Machine-learning estimates, not calculations

With ML-estimated HSE06, we obtain for the Cr_i–Bi_Si center in silicon a pairing energy (> 0 is attractive) for Bi_Si^+ + Cr_i^+ → (Bi_Si–Cr_i)^2+ of -0.31 eV.

Calculations on the Fe_i–Sn_Al center in aluminum nitride with ML-predicted HSE06 yield a pairing energy (> 0 is attractive) for Sn_Al^- + Fe_i^0 → (Sn_Al–Fe_i)^- of 0.75 eV.